Estimates from a network trained on simulations for materials that may not exist (not first-principles results).

We ran ML-r²SCAN+rVV10 on Rb2KBiBr6 (space group P21/c) and found that its hole mass is 8 mₑ.
We ran ML-HSE06 on LiCuTa₂O₆ (space group R3) and found that its high-frequency relative permittivity is 5.0.